Estimates, from a fitted model

# ML-estimated static dielectric constant; ML-estimated band gap [eV]; ML-estimated bulk modulus [GPa]
RbPb₂I₅ = 19.2 2.47 12
Ca₂Zr₂Nb₆O₂₁ = 37.1 3.76 150
Sr₂GdNbO₆ = 31.6 3.98 140
Be₀.₃₈Zn₀.₆₂O = 8.2 4.55 160
La₁₄WO₂₄ = 23.1 4.32 120
Ti₂GeBi₂O₉ = 61 3.42 100
Na2TeMo2O9 = 10.7 3.58 43
Ba2GdTaO6 = 38.5 4.61 150
ZnTeO₄ = 12.0 3.30 160
CuSiF₆ = 4.69 4.55 26
IrCo₂NiO₆ = 15.5 0.75 180
La₂MnO₄ (space group I4/mmm) = 26.0 2.94 120
Ag4Co3O6 = 11.6 0.99 160
TeI₂ = 12.2 1.48 13
HoHSeO5 = 9.8 4.93 80
Sr₂ScInO₅ = 14.6 4.17 110